Estimates for ideal, clean interfaces

YNi2(100) covered by ScSe(100) by ML-predicted r2SCAN+rVV10 => work of separation 1.88 J/m²